Estimated by a model fitted to DFT

SiC (P63mc), Ni migration by the interstitial mechanism, 4H, charge +2
functional: ML-HSE06 hybrid DFT
migration barrier: 2.32 eV

zinc-blende AlAs, S hopping between interstitial positions, charge state +2
functional: ML-predicted r2SCAN meta-GGA
migration barrier: 1.19 eV

monoclinic ZrO2, Li–Nb complex (Li_i–Nb_Zr)
functional: ML-estimated HSE06 hybrid DFT
complex binding energy (energy released on pairing) for Fermi energy at mid-gap: -0.05 eV

CuAu-type In0.5Ga0.5As, Ca–C complex (Ca_In–C_As), ordered alloy phase
functional: ML-estimated HSE06 hybrid DFT
complex binding energy (energy released on pairing) for (C_As–Ca_In)^-2 formed from C_As^-1 + Ca_In^-1: -0.17 eV

polar orthorhombic HfO2, Se hopping between interstitial positions, charge state 0
functional: ML-predicted r2SCAN meta-GGA
migration barrier: 1.08 eV

InGaZnO4 (No. 10), Be–Al complex (Be_In–Al_Ga), ordered alloy phase
functional: ML-predicted HSE06 hybrid DFT
complex binding energy (energy released on pairing) for neutral defects: 0.03 eV

MgO (No. 225), Sc–Ag complex (Sc_Mg–Ag_Mg)
functional: surrogate HSE06 hybrid DFT
complex binding energy (energy released on pairing) for neutral defects: 4.48 eV

w-AlN, vacancy–Sn complex (V_N–Sn_Al)
functional: estimated HSE06 hybrid DFT
complex binding energy (energy released on pairing) for neutral defects: 3.15 eV

sinoite (Si2N2O), Na–As complex (Na_i–As_Si)
functional: ML-predicted HSE06 hybrid DFT
complex binding energy (energy released on pairing) for neutral defects: 3.88 eV

α-Al2O3, Fe–C complex (Fe_Al–C_Al)
functional: ML-HSE06 hybrid DFT
remark: shallow levels aren't counted
Ec − ε(-4/-5): 0.81 eV

Si-I, Si–Cu complex (Si_i–Cu_i)
functional: surrogate HSE06 hybrid DFT
complex binding energy (energy released on pairing) for Fermi energy at the valence band edge: -0.34 eV

rhombohedral LaAlO3, Y–N complex (Y_La–N_O)
functional: estimated HSE06 hybrid DFT
remark: shallow levels aren't counted
ε(+4/+3) − Ev: 0.48 eV

cubic Y2O3 (No. 206), Li–vacancy complex (Li_i–V_O)
functional: estimated HSE06 hybrid DFT
complex binding energy (energy released on pairing) for neutral defects: 0.78 eV

zinc-blende Si0.5Ge0.5 (No. 216), Si–P complex (Si_i–P_Si), ordered alloy phase
functional: ML-estimated HSE06 hybrid DFT
complex binding energy (energy released on pairing) for Fermi energy at the conduction band edge: 0.62 eV

hexagonal BN, H–F complex (H_i–F_i)
functional: ML-HSE06 hybrid DFT
complex binding energy (energy released on pairing) for (F_i–H_i)^0 formed from F_i^-1 + H_i^+1: 2.54 eV

alpha-quartz SiO2, Sr–Lu complex (Sr_Si–Lu_Si)
functional: ML-HSE06 hybrid DFT
complex binding energy (energy released on pairing) for (Lu_Si–Sr_Si)^-1 formed from Lu_Si^-1 + Sr_Si^0: 1.66 eV

bixbyite In2O3 (Ia-3), Ca on In's site next to Sn on In's site
functional: surrogate HSE06 hybrid DFT
complex binding energy (energy released on pairing) for neutral defects: 2.46 eV

zinc-blende GaSb, diffusion of the Si_Ga-V_Ga complex, charge state 0
functional: ML-r2SCAN meta-GGA
migration barrier: 1.64 eV

ordered Hf0.5Zr0.5O2 (No. 7), vacancy–Ge complex (V_Zr–Ge_Zr), ordered alloy phase
functional: ML-predicted HSE06 hybrid DFT
complex binding energy (energy released on pairing) for (Ge_Zr–V_Zr)^-1 formed from Ge_Zr^0 + V_Zr^-1: 0.63 eV

rutile GeO2, Mg–Ga complex (Mg_Ge–Ga_Ge)
functional: ML-estimated HSE06 hybrid DFT
remark: shallow levels aren't counted
ε(+1/0) − Ev: 0.13 eV

monoclinic Ga2O3, H–F complex (H_i–F_i)
functional: estimated HSE06 hybrid DFT
complex binding energy (energy released on pairing) for Fermi level at the host's own trapped hole's level: -0.05 eV

bcc Nb, diffusion of the Ru_Nb-V_Nb complex
functional: ML-estimated r2SCAN meta-GGA
migration barrier: 1.48 eV

cubic InP (No. 216), P–Ge complex (P_In–Ge_In)
functional: ML-estimated HSE06 hybrid DFT
remark: shallow levels aren't counted
ε(+3/+2) − Ev: 0.65 eV

A-La2O3, H–Fe complex (H_i–Fe_i)
functional: ML-estimated HSE06 hybrid DFT
remark: shallow levels aren't counted
ε(+1/0) − Ev: 3.19 eV